Surrogate-model predictions

We ran ML-estimated HSE06 on the nearest-neighbour configuration of the Y_Ga substitutional defect and one Hf atom in place of a host Ga atom in zinc-blende GaAs and found that its fixed-charge binding energy for Hf_Ga(+1) + Y_Ga(0) → Hf_Ga–Y_Ga(+1) is 0.02 eV.
When the first-neighbour pair formed by O occupying one Si site and C substituting for O in α-quartz SiO2 is calculated with ML-predicted HSE06, the binding energy (positive if they attract) (between neutral defects) is 4.8 eV.
When a complex of interstitial Li and the W_Hf substitutional defect at nearest-neighbour separation in monoclinic HfO2 is calculated with ML-HSE06, the reaction energy gain for W_Hf(+1) + Li_i(+1) → W_Hf–Li_i(+2) is -0.05 eV.
We ran ML-HSE06 on the La_Al-Cl_i pair in θ-Al2O3 and found that its binding energy (positive if they attract) (La_Al(0) + Cl_i(+1) → La_Al–Cl_i(+1)) is 0.59 eV.
We ran ML-predicted HSE06 on Mo on Zr's site next to Sr on Zr's site in monoclinic ZrO2 and found that its binding energy (positive if they attract) (Mo_Zr(+2) + Sr_Zr(0) → Mo_Zr–Sr_Zr(+2)) is 0.25 eV.
When a K_C substitution next to interstitial Ni in diamond is calculated with ML-predicted HSE06, the Fermi-level-dependent binding energy at mid-gap is 4.46 eV.
When a nearest-neighbor pair of a ruthenium atom occupying a germanium site and boron in place of one germanium atom in germanium is calculated with ML-HSE06, the binding energy (positive if they attract) (B_Ge(-1) + Ru_Ge(+1) → B_Ge–Ru_Ge(0)) is 0.26 eV.
We ran ML-HSE06 on Be on the C site paired with substitutional Zn on the C sublattice in 4H-SiC and found that its E_B (neutral) is 2.14 eV.